Task: estimate the ML-DFT (r2SCAN) result for Ti3Ta on amorphous HfSiO4 with 7 O/nm² between them (remark: a learned potential made the glass; this method failed a lab check).
Answer: eWF 4.08 eV

Task: estimate the ML-DFT (r2SCAN) result for amorphous silicon tantalum oxynitride (Ta/(Si+Ta) = 0.28, N/(N+O) = 0.22) (remark: a learned potential made the glass).
Answer: static dielectric constant ε0 7.6

Task: estimate the ML-r2SCAN with HSE06 band edges result for rubidium on the potassium site in K11Bi5O12 (Cm) (remark: further charges may be stable).
Answer: (+1/0) charge transition level above the VBM 0.32 eV

Q: What does ML-DFT (r2SCAN) give for Ni2Ga2Sn (P3m1)?
A: The K0 is 123 GPa.